ML estimates for possibly hypothetical materials (not first-principles results).

* Ru (0001) bonded to Li3PO4 (010): ML-r²SCAN+rVV10 (remark: this method failed a lab check) work of separation 0.78 J/m²
* Ba8PdAu3 intermetallic [R-3m, #166]: ML-r²SCAN+rVV10 shear modulus 6.0 GPa
* RbNb4Br11 (rubidium niobium bromide) [Pmma, #51], S incorporated on the Br sublattice (S(Br)), in the growth that favours it most: ML-r²SCAN+rVV10 with HSE06 band edges (remark: further charges may be stable) formation energy with Fermi level in mid gap 0.39 eV
* Li2MgSi (lithium magnesium silicide) [P-43m, #215], Ra incorporated on the Li sublattice (Ra(Li)): ML-hybrid DFT (HSE06) (remark: further charges may be stable) transition level above valence band (+1/0) 0.54 eV
* amorphous Pb0.49S0.35Ba0.1As0.06: ML-DFT (r2SCAN) (remark: a learned potential made the glass) static dielectric constant 24.8
* Al3TaN4 (aluminum tantalum nitride) [P63/mmc, #194]: ML-DFT (r2SCAN) formation energy -1.42 eV/atom
* Ir3Re gate on a-ZrO2: ML-DFT (r2SCAN) (remark: a learned potential made the glass; this method failed a lab check) effective work function 4.70 eV
* amorphous Zr0.32Al0.29Hf0.2Si0.19O1.86: ML-r²SCAN+rVV10 (remark: a learned potential made the glass) Young's modulus 125 GPa
* Zr3Ni3As4 (zirconium nickel arsenide) [Cm, #8]: ML-DFT (r2SCAN) (remark: without LO-TO splitting) highest zone-center phonon 285 cm-1
* K4Th5Ag6Br15 (potassium thorium silver bromide) [Imm2, #44]: ML-DFT (r2SCAN) bulk modulus 20.3 GPa
* amorphous Zr72P28: ML-DFT (r2SCAN) (remark: a learned potential made the glass) formation energy -0.80 eV/atom
* MgCdSi2As4 [C2]: ML-DFT (r2SCAN) shear modulus 33.6 GPa
* I4/mmm SrGa4(101) on Cmcm BaZnOS(010): ML-r²SCAN+rVV10 with HSE06 band edges (remark: this method failed a lab check) electron barrier 0.59 eV
* NbPd2Au2 intermetallic [C2/m, #12]: ML-DFT (r2SCAN) predicted band gap 0.00 eV
* TaZr4Ge2SbAs7 (001) [Pm, #6]: ML-DFT (r2SCAN) adsorption energy of S by r2SCAN -0.88 eV
* NaRb2BP2 [C2/m, #12]: ML-hybrid DFT (HSE06) predicted band gap 2.57 eV
* Cd3Te2S [Cc, #9], S on the Cd site (S(Cd)): ML-r²SCAN+rVV10 with HSE06 band edges (remark: further charges may be stable) transition level above valence band (+1/0) 0.28 eV
* amorphous Fe0.49Ni0.36B0.08Al0.07: ML-DFT (r2SCAN) (remark: a learned potential made the glass) density 7.62 g/cm³
* Rb2CeAcS4 (rubidium cerium actinium sulfide) [P2/m, #10]: ML-r²SCAN and r²SCAN+rVV10 static dielectric constant 11.0
* V11Se4 (vanadium selenide) [R-3, #148]: ML-DFT (r2SCAN) predicted band gap 0.00 eV
* hexagonal Na3Sb (10-10)/B1 MgO (100) junction, lattice match 2: ML-r²SCAN+rVV10 (remark: this method failed a lab check) work of separation 0.34 J/m²
* Pt2Au4Zn intermetallic [I4/mmm, #139]: ML-DFT (r2SCAN) bulk modulus 173 GPa
* monolayer BiOCl on Mg(0001): ML-r²SCAN+rVV10 with HSE06 band edges (remark: this method failed a lab check) electron barrier -0.46 eV
* SrCl2 (strontium chloride) [Pnnm, #58], at 300 K: ML-r²SCAN+rVV10 isotopically pure lattice thermal conductivity 1.67 W/(m K)